Surrogate-model predictions

{"formula": "monoclinic ZrO2", "sg": "P21/c", "case": "Ba_Zr-Li_Zr complex", "xc": "ML-predicted HSE06", "remark": "shallow levels aren't counted", "-1/-3 transition level relative to the CBM (downward) [eV]": 3.29}
{"formula": "3C-SiC", "sg": "F-43m", "case": "substitutional sulfur on the carbon sublattice beside silver at a carbon site", "xc": "estimated HSE06", "remark": "shallow levels aren't counted", "E_C − ε(+1/0) [eV]": 1.11}
{"formula": "tungstenite (WS2)", "sg": "P63/mmc", "case": "nearest-neighbor pair of an extra, interstitial Cu atom and a Cu atom occupying a W site", "xc": "ML-HSE06", "binding energy of the complex formed via Cu_W(-1) + Cu_i(+1) → Cu_W–Cu_i(0) [eV]": 0.99}
{"formula": "Si", "sg": "Fd-3m", "case": "Ga migration by the vacancy mechanism, diamond-cubic, on Si's site, paired with a vacancy of Si, charge -2", "xc": "surrogate r2SCAN", "migration barrier [eV]": 1.21}